CsYTe3O8 (R-3), cesium-site vacancy by ML-HSE06 (remark: further charges may be stable) => (-/0) acceptor level above the valence band 0.68 eV
GeIrSe (P21), nitrogen-for-selenium substitution by ML-HSE06 (remark: further charges may be stable) => (-/0) acceptor level above the valence band 0.35 eV
RhSbP (P21/c), germanium-for-phosphorus substitution by ML-HSE06 (remark: further charges may be stable) => (-/0) acceptor level above the valence band 0.00 eV
La3Ag3Te4Se2 (P3m1), magnesium-for-lanthanum substitution by ML-HSE06 (remark: further charges may be stable) => (-/0) acceptor level above the valence band 0.06 eV
Mg2VN3 (Cmc21), Si on V's site by ML-HSE06 (remark: further charges may be stable) => (-/0) acceptor level above the valence band 0.68 eV
BeCdSn2As4 (I-4), indium-for-cadmium substitution by ML-HSE06 (remark: further charges may be stable) => (-/0) acceptor level above the valence band 1.15 eV
Gd2W4O15 (P21/c), tungsten-on-gadolinium antisite by ML-HSE06 (remark: further charges may be stable) => (-/0) acceptor level above the valence band 5.03 eV
Ge3PtO8 (P3221), oxygen-site vacancy by ML-r²SCAN with HSE06 band edges (remark: further charges may be stable) => (-/0) acceptor level above the valence band 3.30 eV